Surrogate-model predictions

{"formula": "hexagonal Ti2InN (0001)/cubic Ca (111)", "xc": "ML-r2SCAN+rVV10", "separation work [J/m2]": 2.37}
{"formula": "Fm-3m Fe3Al(100) on I4/mmm RbAgO(110)", "xc": "ML-r2SCAN+rVV10", "remark": "this method failed a lab check: work of separation", "separation work [J/m2]": 1.4}
{"formula": "orthorhombic ThS2 (001)/rhombohedral Ca2PI (0001)", "xc": "ML-r2SCAN+rVV10", "separation work [J/m2]": 0.49}
{"formula": "Pnnm PtO2(010) on F-43m YNiBi(110)", "xc": "ML-r2SCAN+rVV10", "separation work [J/m2]": 3.9}